Rough figures, taken from calculations and perturbed at random

approximate HSE06 gives Al on Zr's site next to La on Zr's site in monoclinic ZrO2 [P21/c] (remark: the host may rearrange around Al_Zr–La_Zr(0)) a neutral-state association energy of 1.86 eV. approximate HSE06 predicts that N occupying one O site and a single N atom replacing O on neighbouring sites in α-Al2O3 [R-3c] has a binding energy associated with N_O(0) + N_O(+1) → N_O–N_O(+1) of 1.89 eV.